Machine-learning estimates, not calculations

Q: What does ML-estimated r2SCAN give for Ge_Zn + V_Zn complex with charge 0 in ZnO [P63mc] (wurtzite)?
A: The long-range migration barrier is 1.89 eV.

Task: estimate the surrogate HSE06 result for the 1NN complex of Ga occupying one Zr site with a single Be atom replacing Zr in monoclinic ZrO2 (remark: shallow levels aren't counted).
Answer: -1/-3 thermodynamic level (from VBM) 1.88 eV

Q: What does surrogate HSE06 give for S at an O site paired with a Fe interstitial in α-quartz SiO2 (remark: shallow levels aren't counted)?
A: The 0/-1 ionization level above the VBM is 7.43 eV.

Task: estimate the surrogate HSE06 result for interstitial O with charge -2 in Ge (diamond-cubic).
Answer: migration barrier 1.43 eV